Estimates, from a fitted model

# ML-estimated energy of formation [eV atom⁻¹]; ML-estimated Debye temperature θ_D [K]
Al2Co = -0.40 580
CaNi = -0.10 280
Cl12In2Pb3 = -1.3 160
Bi2Ga4Gd2Pd5 = -0.77 220
CeGaCo2 = -0.45 270
AuCoRh2 = 0.03 300
Gd0.97Tm0.03CoO2.968 = -2.6 470
AgS2 = -0.09 240
tetragonal BeSeO4 (beryllium selenate) (I-4) = -1.5 390
Ag3Cu3Ga8 = -0.07 260
Br6Cs2NaTb = -2.2 150
monoclinic AsNa (P21/c) = -0.40 240
Cl3CsK2 = -2.3 190
ErSe3Y = -2.1 240
BaP = -1.2 220
AgNa = 0.01 170
Co2B0.4O0.6 = -0.54 410
CdHF4 = -2.0 270
Cs3Nb5O14 = -2.8 340
K0.4Li0.6AlH4 = -0.23 410
AlCr2O18Y7 = -3.4 490
Ag3PSe3 = -0.15 130
H4O6SeSr = -1.5 320
Ru5Sn4 = -0.13 290